magnesium orthosilicate (Mg2SiO4) in I-42d, #122
functional: ML-r2SCAN, quasi-harmonic to first order
mean linear thermal expansion at 300 K by r2SCAN: 0 10⁻⁶/K

ZrB2 in P6/mmm
functional: ML-r2SCAN
mean linear thermal expansion at 300 K: 5 ppm/K

Gd4Si3O12 in I-43d
functional: ML-r2SCAN
mean linear thermal expansion at 300 K: 5 ppm/K

Li-Cu-Ni-Pt compound Li7Cu21Ni3Pt in Pm-3m, #221
functional: ML-r2SCAN, quasi-harmonic to first order
mean linear thermal expansion at 300 K by r2SCAN: 16 10⁻⁶/K